Machine-learning estimates, not calculations

h-BN, Si substituting for B paired with the Lu-on-B substitution at nearest-neighbour distance / ML-predicted HSE06 (remark: shallow levels aren't counted) / ε(0/-1) above the valence band maximum 3.78 eV
m-HfO2, N_i defect adjacent to the Li interstitial / ML-HSE06 / defect-pair binding energy for Li_i(+1) + N_i(-3) → Li_i–N_i(-2) 1.29 eV